Estimates for ideal, clean interfaces

ML-estimated r2SCAN+rVV10 predicts that cubic Fe(100) on a cubic YH2(110) substrate has a work of separation of 2.19 J m-2.
ML-estimated r2SCAN+rVV10 gives bcc Ta(110) on a tetragonal Zr2Ni(211) substrate a work of separation of 4.21 J m-2.
ML-estimated r2SCAN+rVV10 predicts that cubic Fe(110) on a wurtz-stannite Cu2ZnSiS4(010) substrate (remark: this method failed a lab check: work of separation) has a work of separation of 1.38 J m-2.
ML-estimated r2SCAN+rVV10 predicts that cubic YIr2(110) on a monoclinic TaON(100) substrate (remark: this method failed a lab check: work of separation) has a work of separation of 2.6 J m-2.
ML-estimated r2SCAN+rVV10 gives fluorite-type NiSi2(110) on a fcc Al(110) substrate a work of separation of 2.12 J m-2.
ML-estimated r2SCAN+rVV10 gives cubic ScNiBi(110) on a fluorite CaF2(110) substrate a work of separation of 0.81 J m-2.
ML-estimated r2SCAN+rVV10 gives Ga(010) on HfSiO4(101) (zircon type) (remark: this method failed a lab check: a work of adhesion's change between two substrates) a work of separation of 1.09 J m-2.
ML-estimated r2SCAN+rVV10 predicts that rhombohedral CaPtF6(01-12) on a palmierite-type Sr3V2O8(0001) substrate has a work of separation of 0.5 J m-2.
ML-estimated r2SCAN+rVV10 gives zinc-blende BeTe(110) on a cubic Mg2Sn(110) substrate a work of separation of 0.32 J m-2.
ML-estimated r2SCAN+rVV10 gives trigonal Sc2C(0001) on a hexagonal MoS2(0001) substrate (remark: this method failed a lab check: work of separation) a work of separation of 2.85 J m-2.
ML-estimated r2SCAN+rVV10 predicts that Pmmn Ag3Sn(001) on Pm-3m YZn(100) has a work of separation of 2.38 J m-2.
ML-estimated r2SCAN+rVV10 predicts that body-centered tetragonal In(101) on a β′-TaRu(101) substrate has a work of separation of 2.73 J m-2.